According to ML-r²SCAN+rVV10, Li4SnTe4 [P-421c] has a static k value of 9.1.
According to ML-r²SCAN and r²SCAN+rVV10, CsBaNbS4 [P21/m] has a static k value of 8.6.